Estimated by a model fitted to DFT

crystal & theory & remark & result \\
\hline
TiAl (001) on AgGaSe$_2$ (110) & ML-predicted r2SCAN+rVV10 & this method failed a lab check: work of separation & separation work 3.04 J/m^2 \\
TaP (001) on trigonal Pr$_2$O$_3$ (0001) & ML-predicted r2SCAN+rVV10 & this method failed a lab check: work of separation & separation work 2.36 J/m^2 \\
Cr (110) on YGe$_3$ (001) & ML-predicted r2SCAN+rVV10 & - & separation work 2.94 J/m^2 \\
GeAsSe (001) on Ba$_2$ZnBi$_2$ (010) & ML-predicted r2SCAN+rVV10 & - & separation work 0.56 J/m^2 \\
Ta$_5$B$_6$ (010) on TiSi (001) & ML-predicted r2SCAN+rVV10 & - & separation work 3.87 J/m^2 \\
R-3c Ti2O3(01-12) on P6/mmm TiB2(0001) & ML-predicted r2SCAN+rVV10 & - & separation work 3.34 J/m^2 \\
ScB$_2$ (11-20) on PdCu$_3$ (110) & ML-predicted r2SCAN+rVV10 & - & separation work 3.87 J/m^2 \\
Cu (001)/Zr-terminated CaZrO$_3$ (010) & ML-predicted r2SCAN+rVV10 & this method failed a lab check: a work of adhesion's change between two substrates & ideal work of separation (W$_{sep}$) 1.28 J/m^2 \\
R-3m NiCl2(0001) on Fm-3m RbI(100) & ML-predicted r2SCAN+rVV10 & - & separation work 0.21 J/m^2 \\
Cu (111) on ZnSiAs$_2$ (110) & ML-predicted r2SCAN+rVV10 & this method failed a lab check: work of separation & separation work 1.85 J/m^2 \\
WB (112) on 1T'-MoTe$_2$ (001) & ML-predicted r2SCAN+rVV10 & - & separation work 1.02 J/m^2 \\
Dy (0001) on TaSb$_2$ (20-1) & ML-predicted r2SCAN+rVV10 & - & separation work 2.52 J/m^2 \\
Mo$_3$B$_2$ (100) on NdZn (110) & ML-predicted r2SCAN+rVV10 & - & separation work 3.49 J/m^2 \\
Im-3m Ta(110) on F-43m LiZnN(110) & ML-predicted r2SCAN+rVV10 & this method failed a lab check: work of separation & separation work 3.51 J/m^2 \\
TaRu (111) on MgBr$_2$ (0001) & ML-predicted r2SCAN+rVV10 & this method failed a lab check: work of separation & separation work 0.42 J/m^2 \\
KMgF$_3$ (110) on Sr$_3$As$_4$ (010) & ML-predicted r2SCAN+rVV10 & - & separation work 0.75 J/m^2 \\
SrSn (001) on CaNb$_2$O$_6$ (100) & ML-predicted r2SCAN+rVV10 & this method failed a lab check: work of separation & separation work 1.33 J/m^2 \\
I4/mmm VNi3(001) on R-3m KBiS2(11-20) & ML-predicted r2SCAN+rVV10 & this method failed a lab check: work of separation & separation work 2.02 J/m^2 \\
CoGe (100) on Cr$_2$O$_3$ (10-11) & ML-predicted r2SCAN+rVV10 & this method failed a lab check: work of separation & separation work 1.92 J/m^2 \\
TmTl (111) on BeAl$_2$O$_4$ (100) & ML-predicted r2SCAN+rVV10 & this method failed a lab check: work of separation & separation work 2.5 J/m^2 \\
hexagonal GaN (0001)B on YOF (01-12) & ML-predicted r2SCAN+rVV10 & - & separation work 1.24 J/m^2 \\
Al(111) on CaWO4(001) (scheelite structure) & ML-predicted r2SCAN+rVV10 & this method failed a lab check: a work of adhesion's change between two substrates & ideal work of separation (W$_{sep}$) 0.49 J/m^2 \\
Cmcm VB(111) on P-4m2 InGaAs2(001) [zincblende (100)] & ML-predicted r2SCAN+rVV10 & this method failed a lab check: work of separation & separation work 1.84 J/m^2 \\
MoP$_2$ (010) on DyH$_2$ (111) & ML-predicted r2SCAN+rVV10 & - & separation work 1.97 J/m^2 \\
Fm-3m Rb2S(111) on R-3c InBO3(10-11) & ML-predicted r2SCAN+rVV10 & - & separation work 1.15 J/m^2 \\
V$_6$Si$_5$ (110) on Sb$_2$Te (0001) & ML-predicted r2SCAN+rVV10 & - & separation work 1.64 J/m^2 \\
In (101)/Sb$_2$O$_3$ (100) & ML-predicted r2SCAN+rVV10 & this method failed a lab check: a work of adhesion's change between two substrates & ideal work of separation (W$_{sep}$) 0.23 J/m^2 \\
Pt(111) on VSi2(11−21) (C40 structure) & ML-predicted r2SCAN+rVV10 & this method has passed no lab check, and failed one on pairs that react & ideal work of separation (W$_{sep}$) 4.64 J/m^2 \\
Bi (0001)/corundum-type In$_2$O$_3$ (11−20) & ML-predicted r2SCAN+rVV10 & this method failed a lab check: a work of adhesion's change between two substrates & ideal work of separation (W$_{sep}$) 0.52 J/m^2 \\
LaS (100) on SrCaSi (001) & ML-predicted r2SCAN+rVV10 & this method failed a lab check: work of separation & separation work 0.86 J/m^2 \\
InGaP$_2$ (100) [zincblende (110)] on AlInN$_2$ (100) [wurtzite (11-20)] & ML-predicted r2SCAN+rVV10 & - & separation work 1.53 J/m^2 \\
Fm-3m Al(111) on P4/mcc TaTe4(110) & ML-predicted r2SCAN+rVV10 & - & separation work 0.73 J/m^2 \\